Machine-learning estimates for possibly hypothetical materials (not simulated directly):

When BaCo2Sn2 (No. 139) is calculated with ML-DFT (r2SCAN), the incompressibility K is 50 GPa.

We ran ML-DFT (r2SCAN) on NiSi3 (No. 63) and found that its incompressibility K is 135 GPa.

When Y2NiPdGa4 (No. 38) is calculated with ML-DFT (r2SCAN), the incompressibility K is 101 GPa.

We ran ML-DFT (r2SCAN) on CrCoNiCuH4 (R3m) and found that its incompressibility K is 149 GPa.

We ran ML-r2SCAN+U on Ti15GeO24 (No. 1) and found that its incompressibility K is 172 GPa.

When Mn2Al4NiRh (I4/mmm) is calculated with ML-DFT (r2SCAN), the incompressibility K is 127 GPa.

We ran ML-DFT (r2SCAN) on Mg6PdIn3 (No. 123) and found that its incompressibility K is 51 GPa.

We ran ML-DFT (r2SCAN) on CaAlZnFePt3 (R-3m) and found that its incompressibility K is 122 GPa.

When Dy15Ti9Al2Zn9Sn (No. 164) is calculated with ML-DFT (r2SCAN), the incompressibility K is 71 GPa.

When CuCrO4 (copper(II) chromate) (No. 15) is calculated with ML-DFT (r2SCAN), the incompressibility K is 21 GPa.

When CuInP2Se6 (CIPSe) (No. 146) is calculated with ML-r2SCAN+rVV10, the incompressibility K is 21 GPa.

When NiCoPd2 (No. 123) is calculated with ML-DFT (r2SCAN), the incompressibility K is 188 GPa.

We ran ML-DFT (r2SCAN) on Hf2TaPd9 (P4/mmm) and found that its incompressibility K is 202 GPa.

We ran ML-DFT (r2SCAN) on Ti6Al2Zn5InGa2 (Cmmm) and found that its incompressibility K is 113 GPa.

We ran ML-DFT (r2SCAN) on La2RhGe2 (C2/m) and found that its incompressibility K is 74 GPa.

When CaY18Ni2Bi3As14 (No. 156) is calculated with ML-DFT (r2SCAN), the incompressibility K is 75 GPa.

We ran ML-DFT (r2SCAN) on ZrTiZnAs (No. 11) and found that its incompressibility K is 128 GPa.

We ran ML-DFT (r2SCAN) on MgSc4Pd7Pt3 (P4/mmm) and found that its incompressibility K is 156 GPa.

We ran ML-r2SCAN+rVV10 on BaCaS2 (No. 166) and found that its incompressibility K is 54 GPa.

When HoSn3Ga2 (No. 191) is calculated with ML-DFT (r2SCAN), the incompressibility K is 60 GPa.

We ran ML-r2SCAN+U on Sr6ZnW4N18 (No. 1) and found that its incompressibility K is 75 GPa.

When Mn7Ag9 (No. 139) is calculated with ML-DFT (r2SCAN), the incompressibility K is 94 GPa.

We ran ML-DFT (r2SCAN) on O7Si (No. 225) and found that its incompressibility K is 48 GPa.

We ran ML-DFT (r2SCAN) on Mg2GeS4 (No. 121) and found that its incompressibility K is 34 GPa.